Properties predicted by machine learning for materials that may not exist.

Nb₆KCsTe₄O₂₄ (space group Pbcm, orthorhombic) was studied in ML-DFT (r2SCAN), where its distance to the next valence band equals 0.000 eV.